Values estimated by a neural network for possibly hypothetical materials (not simulated directly)

orthorhombic BaNi₂Rh [Pmmn, no. 59] by ML-r²SCAN → ħω_p 2.57 eV